Machine-learning estimates, not calculations

| Formula | Space group | Case | Method | Remark | Result |
|---|---|---|---|---|---|
| ordered Hf0.5Zr0.5O2 | Pc, no. 7 | Zr-site Fe next to Hf-site La, alloy in an ordered configuration | surrogate HSE06 | shallow levels aren't counted | transition level ε(2-/3-) measured down from the CBM 2.17 eV |
| monoclinic hafnium(IV) oxide | - | Hf-site Sc next to the N interstitial | ML-estimated HSE06 | shallow levels aren't counted | transition level ε(2-/4-) measured down from the CBM 1.75 eV |
| cubic yttrium sesquioxide | - | Y-site C next to Y-site Sc | estimated HSE06 | shallow levels aren't counted | transition level ε(4-/5-) measured down from the CBM 0.1 eV |
| A-lanthanum sesquioxide | - | La-site Na next to La-site Y | surrogate HSE06 | shallow levels aren't counted | transition level ε(0/2-) measured down from the CBM 4.1 eV |
| bixbyite diindium trioxide | - | O-site I next to O-site Si | ML-predicted HSE06 | shallow levels aren't counted | transition level ε(5+/3+) measured down from the CBM 1.14 eV |
| c-boron nitride | - | B-site Mg next to the F interstitial | ML-predicted HSE06 | shallow levels aren't counted | transition level ε(+/0) measured down from the CBM 5.62 eV |
| alpha-quartz SiO2 | P3221 | Sb on Si's site next to interstitial F | ML-estimated HSE06 | shallow levels aren't counted | transition level ε(0/2-) measured down from the CBM 1.87 eV |
| zinc-blende ZnS | - | Zn-site Ti next to the Li interstitial | surrogate HSE06 | shallow levels aren't counted | transition level ε(2+/+) measured down from the CBM 1.87 eV |
| InGaZnO4 | P2/m | Hf on Ga's site next to interstitial F, an ordered alloy | estimated HSE06 | shallow levels aren't counted | transition level ε(+/0) measured down from the CBM 2.4 eV |
| quartz-type germanium(IV) oxide | - | O-site P next to Ge-site Zr | estimated HSE06 | shallow levels aren't counted | transition level ε(3+/2+) measured down from the CBM 3.89 eV |
| monoclinic zirconium(IV) oxide | P21/c, no. 14 | Be interstitial next to the Ni interstitial | estimated HSE06 | shallow levels aren't counted | transition level ε(0/-) measured down from the CBM 0.25 eV |
| 4H-carborundum | P63mc, no. 186 | C-site K next to Si-site Se | ML-estimated HSE06 | shallow levels aren't counted | transition level ε(4+/3+) measured down from the CBM 3.08 eV |